Output of a DFT surrogate for materials that may not exist (not calculations)

monolayer HfSe2 on Zr(0001)
functional: ML-r2SCAN+rVV10 with HSE06 band edges
remark: this method failed a lab check
n-type SBH: 0.2 eV

SbF5 (C2/c)
functional: ML-r2SCAN+rVV10
remark: without LO-TO splitting
top zone-centre optical mode: 732 cm⁻¹